Machine-learning estimates, not calculations

fluorite-type NiSi2(110) on chalcopyrite CuBS2(101)
functional: ML-predicted r²SCAN+rVV10
remark: this method failed a lab check: work of separation
interfacial work of separation: 1.29 J m-2

hexagonal CuS(0001) on rhombohedral YOF(0001)
functional: ML-predicted r²SCAN+rVV10
remark: this method failed a lab check: work of separation
interfacial work of separation: 0.54 J m-2

cubic Rb2Se(111) on antifluorite Li2O(111)
functional: ML-predicted r²SCAN+rVV10
interfacial work of separation: 0.22 J m-2

rhombohedral Sr2NI(0001) on tetragonal TlInSe2(100)
functional: ML-predicted r²SCAN+rVV10
interfacial work of separation: 0.56 J m-2

hexagonal CdS(0001)B on hexagonal SrCuAs(0001)
functional: ML-predicted r²SCAN+rVV10
interfacial work of separation: 1.72 J m-2

Pa-3 PdSb2(111) on P63/mmc Ta3AlC2(0001)
functional: ML-predicted r²SCAN+rVV10
interfacial work of separation: 3.16 J m-2

C2/m CuAl(11-2) on P-3m1 BaMg2P2(10-11)
functional: ML-predicted r²SCAN+rVV10
remark: this method failed a lab check: work of separation
interfacial work of separation: 1.22 J m-2

N-terminated ε-TaN-type TaN(11−21) with a Re(0001) overlayer
functional: ML-predicted r²SCAN+rVV10
remark: this method has passed no lab check, and failed one on pairs that react
interfacial work of separation: 3.55 J m-2

R-3c LaCuO3(11-20) on P6/mmm YbSi2(10-11)
functional: ML-predicted r²SCAN+rVV10
interfacial work of separation: 3.84 J m-2

monoclinic NdS2(010) on cubic MgS(100)
functional: ML-predicted r²SCAN+rVV10
interfacial work of separation: 0.49 J m-2

orthorhombic Ru5Si3(110) on orthorhombic Ru2Si(100)
functional: ML-predicted r²SCAN+rVV10
interfacial work of separation: 5.02 J m-2

α2-Ti3Al(0001) on CaFe2O4-type SrY2O4(100)
functional: ML-predicted r²SCAN+rVV10
remark: this method failed a lab check: work of separation
interfacial work of separation: 1.15 J m-2

Nb2C(01−11) with a CoAl(110) overlayer
functional: ML-predicted r²SCAN+rVV10
remark: this method has passed no lab check, and failed one on pairs that react
interfacial work of separation: 3.55 J m-2

Pmmn Ag3Sn(100) on Pm-3n Mo3Ge(111)
functional: ML-predicted r²SCAN+rVV10
interfacial work of separation: 2.85 J m-2

Nb(110) on Sc-ended ScB2(0001) (aluminium diboride structure)
functional: ML-predicted r²SCAN+rVV10
remark: this method has passed no lab check, and failed one on pairs that react
interfacial work of separation: 3.33 J m-2

L10 NbIr(110) on D03 Fe3Al(110)
functional: ML-predicted r²SCAN+rVV10
interfacial work of separation: 4.78 J m-2